Estimates from a network trained on simulations for known or invented materials (not simulated directly)

ML-DFT-r2SCAN gives Au and Ge on each other's sites in Cu8Au2Ge [C2/m] (charge: 0) an energy to exchange two nearby atoms of -0.1 eV.
ML-HSE06+SOC predicts that In0.1875Ga0.8125P/Al0.25Ga0.75As on AlAs(001) (remark: this method failed a lab check) has a hole barrier from the first layer into the second of -0.2 eV.
ML-DFT-r2SCAN gives the (10-14) rhombohedral ZnIn2GeO6 surface [#146] a surface energy of 1.3 J/m2.
ML-DFT-r2SCAN predicts that monoclinic Na2Li2P2S6 [#12] has a mean lattice thermal conductivity with one isotope of each element at 300 K by the Boltzmann equation in r2SCAN of 1.3 W/(m K).
ML-DFT-r2SCAN predicts that Sr/Pt site exchange in trigonal SrPt5 [#147] (charge: 0) has an energy to exchange two nearby atoms of 3.5 eV.
ML-r²SCAN+rVV10 gives Ge42Se25Te33 glass (remark: a learned potential made the glass) a formation energy of 0.0 eV/atom.
ML-r²SCAN+rVV10 predicts that monoclinic Cs2SnSe3 [#14] (temperature: 300) has a mean lattice thermal conductivity with one isotope of each element at 300 K by the Boltzmann equation in r2SCAN of 0.28 W/(m K).
ML-DFT-r2SCAN predicts that a neutral missing O atom in monoclinic LaScGe2O7 [#5] (O-rich) has a formation energy of 3.6 eV.
ML-DFT-HSE06 predicts that a substitutional F impurity at the O site in orthorhombic SnO2 [#60] (remark: further charges may be stable) has a transition level above valence band (+1/0) of 3.1 eV.
ML-DFT-r2SCAN predicts that monoclinic K4Hf2MgNiO8 [#10] has a static dielectric constant of 15.
ML-r²SCAN+rVV10 predicts that orthorhombic Sc4TlS2 [#63] has an estimated band gap of 0.0 eV.
ML-DFT-r2SCAN predicts that a dilute Sn impurity in α-Sr has a heat of solution from its element of -1.3 eV.
ML-r²SCAN with HSE06 band edges predicts that a H interstitial in tetragonal PbTiO3 [#87] (in the growth that favours it most) (remark: further charges may be stable) has a formation energy with Fermi level in mid gap of 0.3 eV.
ML-DFT-r2SCAN predicts that the (120) orthorhombic InAlP2 surface [#33] (from the bulk band edges) has an ionization energy of 5.6 eV.
ML-r²SCAN with HSE06 band edges predicts that Fe3Pt/6H-SiC(000-1) (remark: this method failed a lab check) has an electron barrier of 1.0 eV.
ML-DFT-r2SCAN predicts that tetragonal YSi3 [#139] has a phonon-limited resistivity at 300 K of 39 μΩ cm.
ML-r²SCAN+rVV10 with HSE06 band edges predicts that a substitutional Zn impurity at the Cu site in monoclinic LaCuS3 [#4] (remark: further charges may be stable) has a transition level above valence band (0/-1) of 1.3 eV.
ML-r²SCAN+U and HSE06 predicts that trigonal TbCrSeO6 [#163] has a static dielectric constant of 13.
ML-DFT-r2SCAN gives the (010) monoclinic LaPO4 surface a surface energy of 0.6 J/m2.
an ML model of a dielectric-dependent hybrid+SOC gives PbZr0.25Ti0.75O3/CaSnO3 on LaAlO3(001) (remark: this method failed a lab check) a hole barrier from the first layer into the second of 2.0 eV.
ML-HSE06, on the structure from r²SCAN gives rhombohedral NiHfO3 [#161] an electronic permittivity in HSE06 of 4.4.
ML-DFT-r2SCAN gives the (11-3) monoclinic Ca2Ni2Sb surface [#15] a work function of 3.4 eV.
an ML model of the study of adsorption in HSE06+D4 (starting from r²SCAN's structures) predicts that the (100) monoclinic Ag2SrF4 surface [#14] has an adsorption energy of H2O by HSE06+D4 of -0.8 eV.
ML-DFT-r2SCAN gives the (221) surface of SrCaLa2Mg2Np2O12 [P-1] an ionization energy of 4.3 eV.
ML-DFT-r2SCAN gives tetragonal Na29U7FeS37 [#87] a formation energy of -1.4 eV/atom.
ML-r²SCAN+rVV10 gives orthorhombic BaNpCuTe2S [#63] a mean electron effective mass of 0.4 m_e.
ML-DFT-r2SCAN gives a neutral C vacancy in V2MnC [P63/mmc] (C-rich) a formation energy of 2.4 eV.
ML-r²SCAN+rVV10 predicts that Aea2 Si2CN4(100) on Pnma LaInO3(110) (remark: this method failed a lab check) has a work of separation of 1.9 J/m².
ML-r²SCAN+rVV10 gives cubic InS7 [#198] a bulk modulus of 15 GPa.
ML-r²SCAN+rVV10 with HSE06 band edges predicts that a film of tungsten disulfide (0001) (P63/mmc) on cadmium germanium arsenide (110) (I-42d) has a valence offset (film less substrate) of -0.4 eV.
ML-r²SCAN+rVV10 predicts that tetragonal K2TiBrI5 [#107] has an estimated band gap of 0.9 eV.
ML-r²SCAN+rVV10 gives vanadium(110) on a sodium tantalate (010) substrate (remark: this method failed a lab check) a work of separation of 1.2 J/m².